# ML estimates for materials that may not exist (not simulated directly)

ML-r2SCAN predicts that Al8Sc in I4/mmm has a stiffness matrix element C11 of 125 GPa.
ML-r2SCAN gives ReRbCs4O6 in C2/m a F_vib including zero-point energy at 200 K of 14.2 meV per atom.
ML-r2SCAN gives NpGe2 in P-3m1 a stiffness matrix element C13 of 49 GPa.
ML-r2SCAN+rVV10 predicts that TlAcTe2 in R-3m has a VB1–VB2 splitting of 0.914 eV.
ML-r2SCAN predicts that LaCoAs in Pnma has an ε1 at 633 nm of 7.5.
ML-r2SCAN gives In2RhMg in P42/mnm a cohesive energy Ec including the spin-orbit interaction of 3.28 eV atom⁻¹.
ML-r2SCAN+U predicts that a SrMgF4(010) slab in Cmmm (from the bulk band edges) has an electron affinity χ of 1.14 eV.
ML-HSE06 predicts that CuFeMnP3O12 in Cc has a predicted min. direct gap of 2.27 eV.
ML-r2SCAN gives ZnP2 in P21/c a cv at 298 K of 0.504 J g⁻¹ K⁻¹.
ML-r2SCAN+U gives orthorhombic CoTmO3 (at a temperature of 300 K) a tunnelling contribution as a percentage of thermal conductivity of 3.6.
ML-r2SCAN gives MgSi2 in R-3m a F_vib including zero-point energy at 200 K of 34.8 meV per atom.
ML-r2SCAN+U gives Mo2Ba3O8 in Fm-3m a separation of the two highest valence bands in the VBM spin channel of 0.006 eV.
ML-HSE06 predicts that Ag3BrI2 in R-3m has a predicted min. direct gap of 2.35 eV.
ML-r2SCAN+U predicts that the (110) surface of InSb2O6 in P-1 has a predicted surface electronic gap of 1.44 eV.
ML-r2SCAN gives In3Ge4AsSe2S5 in P-6m2 a predicted slope of Eg versus the natural logarithm of volume of 0.47 eV.
ML-r2SCAN predicts that Pt4NiY5 in P4/mmm has a R(633 nm) of 54.4 %.